Ba6P3N (R-3), at 300 K | ML-r²SCAN+rVV10 | frequency below which heat is carried (50%) 25 cm-1
CuK₂NbRb₄S₆ (P4/mnc), at 300 K | ML-r²SCAN+rVV10 | frequency below which heat is carried (50%) 26 cm-1
K₄NpO₅ (P-1), at 300 K | ML-r²SCAN | frequency below which heat is carried (50%) 46 cm-1
Sr3TeS6 (P21/c), at 300 K | ML-r²SCAN | frequency below which heat is carried (50%) 37 cm-1
PbHf3O4F6 (Fm-3m), at 300 K | ML-r²SCAN | frequency below which heat is carried (50%) 71 cm-1
O₈SiZr₃ (P3₂21), at 300 K | ML-r²SCAN | frequency below which heat is carried (50%) 73 cm-1
Li8TmRuS3O5 (P-1), at 300 K | ML-r²SCAN | frequency below which heat is carried (50%) 55 cm-1
CaThO3 (Pnma), at 300 K | ML-r²SCAN | frequency below which heat is carried (50%) 50 cm-1
Br₂F₂NbO₄P (P-1), at 300 K | ML-r²SCAN+rVV10 | frequency below which heat is carried (50%) 44 cm-1
BrLiO₃ (P2₁), at 300 K | ML-r²SCAN | frequency below which heat is carried (50%) 40 cm-1
ordered SrSe₀.₂₅Te₀.₇₅ (P4/mmm), at 300 K | ML-r²SCAN+rVV10 | frequency below which heat is carried (50%) 56 cm-1
BHoS₃ (P2₁/c), at 300 K | ML-r²SCAN | frequency below which heat is carried (50%) 40 cm-1
MgO₄PtSr (Pnma), at 300 K | ML-r²SCAN | frequency below which heat is carried (50%) 65 cm-1
HfSi₂Te₆ (C2/m), at 300 K | ML-r²SCAN+rVV10 | frequency below which heat is carried (50%) 28 cm-1
Ba₃K₂O₄ (C2/c), at 300 K | ML-r²SCAN | frequency below which heat is carried (50%) 37 cm-1
GaMoS₈Sr₂Y (C2/c), at 300 K | ML-r²SCAN | frequency below which heat is carried (50%) 34 cm-1
Al₅P₃S₃ (Pmm2), at 300 K | ML-r²SCAN | frequency below which heat is carried (50%) 77 cm-1
BiK₃Te₃ (P2₁3), at 300 K | ML-r²SCAN+rVV10 | frequency below which heat is carried (50%) 17 cm-1
CdHg₂Te₃ (Cmc2₁), at 300 K | ML-r²SCAN+rVV10 | frequency below which heat is carried (50%) 19 cm-1
Ca₃GeO₅ (P6₃mc), at 300 K | ML-r²SCAN | frequency below which heat is carried (50%) 72 cm-1
tungsten oxytetrabromide (WOBr₄) (I4), at 300 K | ML-r²SCAN+rVV10 | frequency below which heat is carried (50%) 58 cm-1
Ba₆In₂O₉ (I4/m), at 300 K | ML-r²SCAN | frequency below which heat is carried (50%) 39 cm-1
Ra2SrAl2O6 (I4/mmm), at 300 K | ML-r²SCAN+U | frequency below which heat is carried (50%) 62 cm-1
Sr4SbAsO (I4mm), at 300 K | ML-r²SCAN+rVV10 | frequency below which heat is carried (50%) 42 cm-1
Zn2Sn2AsP3 (C2), at 300 K | ML-r²SCAN+rVV10 | frequency below which heat is carried (50%) 46 cm-1
O₁₀Pb₂Ta₂U (P-1), at 300 K | ML-r²SCAN | frequency below which heat is carried (50%) 47 cm-1
B₂Ba₂CuO₆ (I4mm), at 300 K | ML-r²SCAN+U | frequency below which heat is carried (50%) 53 cm-1
Li₅O₅Ta (C2/c), at 300 K | ML-r²SCAN | frequency below which heat is carried (50%) 59 cm-1
BiLaO₃ (R3c), at 300 K | ML-r²SCAN | frequency below which heat is carried (50%) 39 cm-1
AgMgPO4 (I-4), at 300 K | ML-r²SCAN | frequency below which heat is carried (50%) 41 cm-1
Cd2Ga3P3Se2 (Cmc21), at 300 K | ML-r²SCAN+rVV10 | frequency below which heat is carried (50%) 40 cm-1
AgRhS₄Sn (Imma), at 300 K | ML-r²SCAN | frequency below which heat is carried (50%) 39 cm-1